At the ML-r²SCAN+rVV10 level, a-Sn-Ge-Nb-Te (30 at.% Ge, 25 at.% Nb and 11 at.% Te, balance Sn) (remark: a learned potential made the glass) shows a ΔEf of 0.05 eV atom⁻¹.

At the ML-r²SCAN+rVV10 level, amorphous silicon potassium aluminum oxide (Si0.63K0.31Al0.06O1.505) (remark: a learned potential made the glass) shows a ΔEf of -2.87 eV atom⁻¹.

According to ML-r²SCAN+rVV10, a-SiAlON (34.3 at.% Si, 7.5 at.% Al, 14.5 at.% O and 43.6 at.% N) (remark: a learned potential made the glass) has a ΔEf of -1.53 eV atom⁻¹.

According to ML-r²SCAN+rVV10, amorphous tellurium hafnium tantalum oxide (Te0.67Hf0.29Ta0.04O2.02) (remark: a learned potential made the glass) has a ΔEf of -1.92 eV atom⁻¹.